Rb₃FeMn₂F₉ (space group Cc) by ML-r2SCAN+U => mean electron effective mass 0.74 m_e